1. Ga$_7$Fe$_8$HgTe$_8$O$_{48}$ (No. 149), (10-10) facet: ML-r²SCAN surface energy σ 1.11 J/m2
2. Pa$_3$Y$_6$C$_2$S$_3$N$_7$ (No. 12): ML-r²SCAN G-modulus 65 GPa